# Learned estimates of DFT results for real and hypothetical materials (not simulated directly)

When non-crystalline Sr0.73Al0.15Ti0.12Ox is calculated with ML-r2SCAN meta-GGA (remark: a learned potential made the glass), the εs is 13.3.

When non-crystalline Ga–Ge–Te (38 at.% Ga, 30 at.% Ge and 32 at.% Te) is calculated with ML-r2SCAN meta-GGA (remark: a learned potential made the glass), the εs is 19.1.